Y<sub>2</sub>O<sub>3</sub>(110) covered by Mo(110); ML-r2SCAN+rVV10 (remark: this method failed a lab check); interfacial work of separation: 1.5 J m⁻²
Sr<sub>3</sub>(BO<sub>3</sub>)Sb(10-11) surface (#194), from the bulk band edges; ML-HSE; ionization potential: 3.7 eV